| Crystal | Functional | Remark | Unrelaxed work of adhesion [J m⁻²] |
|---|---|---|---|
| Zn/amorphous HfO2 interface, with 4.5 O/nm² at the interface | ML-r²SCAN | a learned potential made the glass | 2.8 |
| CoTa/amorphous HfSiO4 interface | ML-r²SCAN | a learned potential made the glass | 1.9 |
| crystalline NiRuN2 on amorphous ZrO2 with 2 O/nm² between them | ML-r²SCAN | a learned potential made the glass | 2.7 |
| largely disordered ScTc/amorphous HfO2 interface, with 7 O/nm² at the interface | ML-r²SCAN | a learned potential made the glass | 4.0 |
| crystalline AgTc on amorphous ZrO2 | ML-r²SCAN | a learned potential made the glass | 1.0 |
| crystalline MoFeN2 on amorphous HfO2 with 2 O/nm² between them | ML-r²SCAN | a learned potential made the glass | 3.1 |
| Be3Sb/amorphous Al2O3 interface | ML-r²SCAN | a learned potential made the glass | 1.8 |
| AgMn/amorphous ZrO2 interface | ML-r²SCAN | a learned potential made the glass | 0.6 |
| TlIn/amorphous ZrO2 interface, with 7 O/nm² at the interface | ML-r²SCAN | a learned potential made the glass | 2.9 |
| IrPt/amorphous Al2O3 interface | ML-r²SCAN | a learned potential made the glass | 1.2 |
| NiTa on amorphous HfO2 | ML-r²SCAN | a learned potential made the glass | 3.0 |
| AuPt on amorphous HfSiO4 | ML-r²SCAN | a learned potential made the glass | 0.5 |
| Zr3Mg/amorphous ZrO2 interface | ML-r²SCAN | a learned potential made the glass | 3.2 |
| crystalline W3TiN4/amorphous HfO2 interface | ML-r²SCAN | a learned potential made the glass | 2.4 |
| Bi3V/amorphous HfO2 interface | ML-r²SCAN | a learned potential made the glass | 0.3 |
| crystalline AlC on amorphous HfO2 | ML-r²SCAN | a learned potential made the glass | 3.1 |